Neural-network predictions for known or invented materials.

We ran ML-r2SCAN+rVV10 on Cs2SbBr5 (C2, No. 5) and found that its spacing of the two lowest CBs is 0.87 eV.

We ran ML-r2SCAN meta-GGA on Al6(YO3)5Br3 (P63/m, No. 176) and found that its spacing of the two lowest CBs is 0.06 eV.

When C6K6BFO2 (P21/c, No. 14) is calculated with ML-r2SCAN+rVV10, the spacing of the two lowest CBs is 0.02 eV.

We ran ML-r2SCAN meta-GGA on Li5Mg5As2P3 (Pnma, No. 62) and found that its spacing of the two lowest CBs is 0.04 eV.

When Mn11H13O5 (C2/c, No. 15) is calculated with ML-r2SCAN+rVV10, the spacing of the two lowest CBs is 0.28 eV.

We ran ML-r2SCAN+rVV10 on KPdPSe4 (I4/mcm, No. 140) and found that its spacing of the two lowest CBs is 0.76 eV.

When CsYbBr3 (Pm-3m, No. 221) is calculated with ML-r2SCAN+rVV10, the spacing of the two lowest CBs is 0.40 eV.

When Cs2KSnBr6 (I4/m, No. 87) is calculated with ML-r2SCAN+rVV10, the spacing of the two lowest CBs is 3.19 eV.